At the ML-DFT-r2SCAN level, Re3Hf/HfSiO4 (remark: a learned potential made the glass; this method failed a lab check) shows an EWF of 4.09 eV.
According to ML-DFT-r2SCAN, Cd3Lu/Al2O3 (remark: a learned potential made the glass; this method failed a lab check) has an EWF of 3.58 eV.
At the ML-DFT-r2SCAN level, Ni3Os/SiO2 (remark: a learned potential made the glass; this method failed a lab check) shows an EWF of 4.31 eV.
According to ML-DFT-r2SCAN, Sb3Au on amorphous ZrO2 (remark: a learned potential made the glass; this method failed a lab check) has an EWF of 4.59 eV.
At the ML-DFT-r2SCAN level, crystalline Al3Ir/Al2O3, with 4.5 O/nm² at the interface (remark: a learned potential made the glass; this method failed a lab check) shows an EWF of 3.64 eV.
According to ML-DFT-r2SCAN, Ba3W/Al2O3 (remark: a learned potential made the glass; this method failed a lab check) has an EWF of 3.27 eV.
According to ML-DFT-r2SCAN, crystalline NbScN2/HfSiO4 (remark: a learned potential made the glass; this method failed a lab check) has an EWF of 3.82 eV.
At the ML-DFT-r2SCAN level, ZrY/HfO2 (remark: a learned potential made the glass; this method failed a lab check) shows an EWF of 3.31 eV.